Machine-learning estimates, not calculations

## 2H-aluminum nitride, nearest-neighbor Fe(i)–Lu(Al) pair
ML-predicted HSE06 results
Eb (EF at the CBM, > 0 is attractive): 0.43 eV

## diamond cubic silicon, nearest-neighbor Cu(i)–Bi(Si) pair
ML-estimated HSE06 results
Eb (Bi(Si)⁺ + Cu(i)⁺ → (Bi(Si)–Cu(i))²⁺, > 0 is attractive): -0.39 eV

## h-boron nitride (space group P63/mmc, hexagonal), nearest-neighbor Si(B)–C(N) pair
ML-HSE06 results
Eb (C(N)⁰ + Si(B)⁺ → (C(N)–Si(B))⁺, > 0 is attractive): 0.16 eV

## wurtzite ZnO (space group P63mc), La on Zn's site next to a vacancy of O
surrogate HSE06 results
Eb (La(Zn)⁺ + V(O)⁰ → (La(Zn)–V(O))⁺, > 0 is attractive): 0.29 eV

## beta-Ga2O3 (space group C2/m), Sr on Ga's site next to a vacancy of Ga
surrogate HSE06 results
Eb (Sr(Ga)⁻ + V(Ga)⁺ → (Sr(Ga)–V(Ga))⁰, > 0 is attractive): 1.51 eV

## α-alumina, nearest-neighbor Sr(Al)–C(Al) pair
ML-HSE06 results
Eb (C(Al)⁺ + Sr(Al)⁺ → (C(Al)–Sr(Al))²⁺, > 0 is attractive): 1.35 eV

## A-lanthanum oxide, nearest-neighbor Ba(La)–B(La) pair
ML-HSE06 results
Eb (B(La)²⁻ + Ba(La)⁻ → (B(La)–Ba(La))³⁻, > 0 is attractive): 0.13 eV

## wurtzite gallium nitride (space group P63mc, hexagonal), nearest-neighbor V(N)–Si(Ga) pair
ML-HSE06 results
Eb (Si(Ga)⁺ + V(N)⁻ → (Si(Ga)–V(N))⁰, > 0 is attractive): 0.29 eV